Machine-learning estimates, not calculations

At the ML-predicted hybrid DFT (HSE06) level, B on C's site next to interstitial Cr in 3C-SiC (F-43m) shows a binding energy (positive if they attract) (between neutral defects) of 2.58 eV. At the estimated hybrid DFT (HSE06) level, a complex of a lanthanum-on-hafnium substitution and a selenium-on-oxygen substitution in monoclinic hafnium oxide shows a binding energy (positive if they attract) (between neutral defects) of 1.62 eV. According to ML-hybrid DFT (HSE06), a complex of hydrogen in an interstitial position and manganese in an interstitial position in monoclinic zirconia has a binding energy (positive if they attract) (H_i(-1) + Mn_i(-1) → H_i–Mn_i(-2)) of 0.07 eV. At the ML-estimated hybrid DFT (HSE06) level, a complex of manganese in an interstitial position and nitrogen in an interstitial position in c-silicon (remark: shallow levels aren't counted) shows a transition level above valence band (+1/0) of 0.6 eV.